ML estimates for possibly hypothetical materials

ML-r2SCAN+rVV10 run on melt-quenched amorphous In10S15Te75 (remark: a learned potential made the glass) finished: ΔEf = 0.0 eV per atom
ML-r2SCAN+rVV10 run on amorphous Hf69Mg17Se14 oxide (remark: a learned potential made the glass) finished: ΔEf = -3.3 eV per atom